β-Al0.75In0.5Ga0.75O3/β-AlGa0.75In0.25O3 interface, pseudomorphic on β-Al1.25In0.25Ga0.5O3(−201); an ML model of a dielectric-dependent hybrid + SOC (remark: this method failed a lab check); ΔEv (first layer relative to the second layer) 0.4 eV
β-Al0.5In0.5GaO3/β-AlIn0.25Ga0.75O3 on β-Al0.25In0.25Ga1.5O3(001); an ML model of a dielectric-dependent hybrid + SOC (remark: this method failed a lab check); ΔEv (first layer relative to the second layer) 0.3 eV
Sr0.5Pb0.5Sn0.75Ti0.25O3/LaScO3 interface, pseudomorphic on SrTiO3(001); an ML model of a dielectric-dependent hybrid + SOC (remark: this method failed a lab check); ΔEv (first layer relative to the second layer) 0.7 eV
β-Al0.25In0.25Ga1.5O3/β-Al1.5In0.25Ga0.25O3 interface, pseudomorphic on β-Al0.5Ga1.5O3(010); an ML model of a dielectric-dependent hybrid + SOC (remark: this method failed a lab check); ΔEv (first layer relative to the second layer) 0.2 eV
Bi0.5Y0.5InO3/PbHfO3 interface, pseudomorphic on La0.5Bi0.5InO3(001); an ML model of a dielectric-dependent hybrid + SOC (remark: this method failed a lab check); ΔEv (first layer relative to the second layer) -0.1 eV
β-AlGa0.75In0.25O3/β-In0.5Al0.5GaO3 interface, pseudomorphic on β-Al0.75Ga1.25O3(−201); an ML model of a dielectric-dependent hybrid + SOC (remark: this method failed a lab check); ΔEv (first layer relative to the second layer) -0.5 eV
β-Al1.25In0.5Ga0.25O3/β-Al0.75In0.5Ga0.75O3 interface, pseudomorphic on β-Ga2O3(001); an ML model of a dielectric-dependent hybrid + SOC (remark: this method failed a lab check); ΔEv (first layer relative to the second layer) -0.2 eV
β-In0.5Ga1.5O3/β-Al0.5Ga1.5O3 on β-Ga2O3(010); an ML model of a dielectric-dependent hybrid + SOC (remark: this method failed a lab check); ΔEv (first layer relative to the second layer) 0.0 eV
PbHf0.75Zr0.25O3/BaSnO3 interface, pseudomorphic on LaAl0.25Y0.75O3(001); an ML model of a dielectric-dependent hybrid + SOC (remark: this method failed a lab check); ΔEv (first layer relative to the second layer) 1.2 eV
PbSnO3/KTaO3 on PbSn0.5Ti0.5O3(001); an ML model of a dielectric-dependent hybrid + SOC (remark: this method failed a lab check); ΔEv (first layer relative to the second layer) 0.6 eV
β-Ga2O3/β-In0.5Al1.5O3 interface, pseudomorphic on β-AlIn0.5Ga0.5O3(010); an ML model of a dielectric-dependent hybrid + SOC (remark: this method failed a lab check); ΔEv (first layer relative to the second layer) 0.3 eV
AgNbO3/Na0.5K0.5NbO3 interface, pseudomorphic on Ba0.5Ca0.5HfO3(001); an ML model of a dielectric-dependent hybrid + SOC (remark: this method failed a lab check); ΔEv (first layer relative to the second layer) 0.4 eV
BiLu0.75Al0.25O3/NaSbO3 interface, pseudomorphic on Ba0.5Sr0.5TiO3(001); an ML model of a dielectric-dependent hybrid + SOC (remark: this method failed a lab check); ΔEv (first layer relative to the second layer) 1.7 eV
LaScO3/KTaO3 interface, pseudomorphic on PrGaO3(001); an ML model of a dielectric-dependent hybrid + SOC (remark: this method failed a lab check); ΔEv (first layer relative to the second layer) 0.3 eV
β-Al0.5In0.25Ga1.25O3/β-In0.5Ga1.5O3 on β-In0.5Ga1.5O3(−201); an ML model of a dielectric-dependent hybrid + SOC (remark: this method failed a lab check); ΔEv (first layer relative to the second layer) 0.0 eV
PbHfO3/LaYO3 on LaGa0.25Sc0.75O3(001); an ML model of a dielectric-dependent hybrid + SOC (remark: this method failed a lab check); ΔEv (first layer relative to the second layer) 0.7 eV
Pb0.5Ca0.5HfO3/BaGe0.5Sn0.5O3 interface, pseudomorphic on KTaO3(001); an ML model of a dielectric-dependent hybrid + SOC (remark: this method failed a lab check); ΔEv (first layer relative to the second layer) 1.2 eV
β-Al1.25In0.25Ga0.5O3/β-Ga1.25Al0.75O3 interface, pseudomorphic on β-Ga2O3(001); an ML model of a dielectric-dependent hybrid + SOC (remark: this method failed a lab check); ΔEv (first layer relative to the second layer) -0.2 eV
Pb0.5Ba0.5TiO3/AgSb0.25Nb0.75O3 interface, pseudomorphic on BaSnO3(001); an ML model of a dielectric-dependent hybrid + SOC (remark: this method failed a lab check); ΔEv (first layer relative to the second layer) 0.2 eV
KTaO3/PbSnO3 interface, pseudomorphic on PbSnO3(001); an ML model of a dielectric-dependent hybrid + SOC (remark: this method failed a lab check); ΔEv (first layer relative to the second layer) -0.5 eV
β-AlGaO3/β-Al1.5In0.5O3 on β-Al0.5In0.25Ga1.25O3(001); an ML model of a dielectric-dependent hybrid + SOC (remark: this method failed a lab check); ΔEv (first layer relative to the second layer) 0.2 eV
β-Al0.75In0.5Ga0.75O3/β-Al1.25In0.5Ga0.25O3 interface, pseudomorphic on β-In0.25Ga1.75O3(001); an ML model of a dielectric-dependent hybrid + SOC (remark: this method failed a lab check); ΔEv (first layer relative to the second layer) 0.2 eV
β-AlGaO3/β-Ga1.25Al0.75O3 interface, pseudomorphic on β-Al0.75Ga1.25O3(−201); an ML model of a dielectric-dependent hybrid + SOC (remark: this method failed a lab check); ΔEv (first layer relative to the second layer) -0.1 eV
LaAlO3/PbTi0.5Ge0.5O3 on KSbSe3(001); an ML model of a dielectric-dependent hybrid + SOC (remark: this method failed a lab check); ΔEv (first layer relative to the second layer) -0.9 eV